Rough figures, taken from calculations and perturbed at random.

As for silicon contacted by amorphous Ti0.33Si0.67 (sample 3) with P in place of Si at site 1 of plane 4 (4 neighboring Si atoms), the electron barrier height shift with approximate r2SCAN (Ansatz, on VASP's structure) comes out at -1.00 eV.
We report the approximate r2SCAN (VASP, relaxed, k points: 3) electron barrier height shift for wide sample 4 of the Si/amorphous Ti0.50Si0.50 junction with Si replaced by B at site 1 of the film (coordination shell of 2 Ti and 4 Si) as about 0.0 eV.
Approximate r2SCAN (VASP, relaxed, k points: 4) electron barrier height shift for sample 1 of silicon contacted by amorphous Co0.50Si0.50 with the Si atom at site 4 of plane 2 (adjacent to 2 Co and 3 Si) replaced by Ga: 0.03 eV.
According to approximate r2SCAN (VASP, relaxed, force limit: 0.01, spin orbit: False), the electron barrier height shift for silicon contacted by amorphous Ti0.33Si0.67 (sample 2) with In in place of Si at site 1 of plane 2 (4 neighboring Si atoms) equals 0.2 eV.
With the approximate HSE06 + SOC functional, the electron barrier height shift for S for Si in the film (site 8, with 5 Ti and 4 Si as neighbours) at a contact of amorphous Ti0.50Si0.50 on Si, wide sample 10 works out to about 0.04 eV.
The predicted electron barrier height shift for carbon incorporated in the film on the silicon site surrounded by 7 titanium and 2 silicon atoms (site 11) in sample 7 of silicon contacted with amorphous Ti0.50Si0.50, using approximate r2SCAN (VASP, relaxed, k points: 4), is about 0.05 eV.
Entry for As for Si in plane 3 (site 1, with 3 Ge and 1 Si as neighbours) at a contact of amorphous Ti0.50(Si,Ge)0.50 on Si0.5Ge0.5, sample 7: approximate r2SCAN (VASP, relaxed) electron barrier height shift = about -1.01 eV.
Next is C for Si in plane 1 (site 3, with 1 Ti and 4 Si as neighbours) at a contact of amorphous Ti0.33Si0.67 on Si, sample 3, where approximate r2SCAN (VASP, relaxed) puts the electron barrier height shift at about -0.1 eV.
Checked the approximate r2SCAN (VASP, relaxed, k points: 4) electron barrier height shift for C at void site 1 (no neighbors) in the film of an a-Ti0.33Si0.67/Si contact (sample 4) and got 0.20 eV.
Within approximate HSE06 + SOC, the electron barrier height shift for silicon contacted by amorphous Ti0.50Si0.50 (sample 14) with Se in place of Si at site 4 of plane 3 (4 neighboring Si atoms) comes to about -0.4 eV.
Note that the approximate HSE06 (VASP, unrelaxed, k points: 2) electron barrier height shift for arsenic incorporated in the film on the silicon site surrounded by 6 titanium and 2 silicon atoms (site 13) in sample 6 of silicon contacted with amorphous Ti0.50Si0.50 is -0.01 eV.
The approximate r2SCAN (Ansatz, unrelaxed) number for the electron barrier height shift of silicon contacted by amorphous Ti0.50Si0.50 (sample 14) with As in place of Si at site 4 of plane 4 (4 neighboring Si atoms) is about -0.65 eV.
For interstitial In in the amorphous film of an a-Mo0.33Si0.67/Si contact (site 2, 1 Mo and 7 Si neighbors, sample 3), the electron barrier height shift expected from approximate HSE06 + SOC is -0.14 eV.
